CrLa3O7 in P212121
functional: ML-r2SCAN+U and HSE06
linear birefringence: 0.06

CsO4Tc in F-43m
functional: ML-PBE0, of the electrons alone, at long wavelengths
linear birefringence: 0.00

KLuZnSe3 in P21
functional: ML-r2SCANh, of the electrons alone, at long wavelengths
linear birefringence: 0.29

C8H8I2FeN2S2 in C2/c
functional: ML-r2SCAN+rVV10 and HSE06
linear birefringence: 0.30

Ag2Po3SSiSr in R-3m
functional: ML-HSE06
linear birefringence: 0.30

Rb7CdGa2Ag5Te2S8 in P1
functional: ML-HSE06
linear birefringence: 0.14

Ba2Ni3O17Sc2Se3 in P3m1
functional: ML-HSE06
linear birefringence: 0.05

MgMo4Se12 in Cmcm
functional: ML-HSE06
linear birefringence: 0.72

Te2O4(P2O7) in Pnma
functional: ML-r2SCAN+U, of the electrons alone, at long wavelengths
linear birefringence: 0.11

C7H7NO4 in Pna21
functional: ML-r2SCAN and r2SCAN+rVV10
linear birefringence: 0.29

MnO6SnV in P2/c
functional: ML-r2SCAN+U and HSE06
linear birefringence: 0.29

CdAl4O7 in C2/c
functional: ML-r²SCAN
linear birefringence: 0.04

Co2CdB6O12 in P212121
functional: ML-HSE06
linear birefringence: 0.03

GaO6SbTi in Fdd2
functional: ML-r2SCAN and r2SCAN+rVV10
linear birefringence: 0.15

B4O8Rb3Tl in R-3m
functional: ML-r2SCANh, of the electrons alone, at long wavelengths
linear birefringence: 0.08

TlAsS2 in Pnma
functional: ML-r2SCAN and r2SCAN+rVV10
linear birefringence: 0.33

CrF5Ni in P1
functional: ML-HSE06
linear birefringence: 0.03

Ba15O3Se8Te4 in C2/m
functional: ML-HSE06
linear birefringence: 0.02

HfNa12O12Si2 in P21/c
functional: ML-HSE06
linear birefringence: 0.01

Li3ScSe6Y2 in C2/m
functional: ML-r²SCAN
linear birefringence: 0.26

F3KZn in Pm-3m
functional: ML-r2SCAN+U and HSE06
linear birefringence: 0.00

CaLaAgSeS2 in P1
functional: ML-HSE06
linear birefringence: 0.07

Cd6PRhS3Se4 in P-1
functional: ML-HSE06
linear birefringence: 0.16

Cr2Na2Se6U in C2/m
functional: ML-r2SCAN and r2SCAN+rVV10
linear birefringence: 0.69

Ba3SrZn4F16 in Cm
functional: ML-r²SCAN
linear birefringence: 0.01

Ag9BRe2S9Se in P1
functional: ML-r2SCANh, of the electrons alone, at long wavelengths
linear birefringence: 0.12

HgMg2O3 in Fdd2
functional: ML-HSE06
linear birefringence: 0.04

Hf2MgNiO6 in C2/c
functional: ML-r2SCAN+U and HSE06
linear birefringence: 0.06

Bi2BrDyO4 in P4/mmm
functional: ML-r²SCAN
linear birefringence: 0.16

GaO9Y2Yb3 in Cm
functional: ML-HSE06, on the structure from r2SCAN+U, of the electrons alone, at long wavelengths
linear birefringence: 0.02

Bi6Ca3Mn5O24 in P212121
functional: ML-HSE06
linear birefringence: 0.15

CaF6InNa in P42nm
functional: ML-HSE06
linear birefringence: 0.02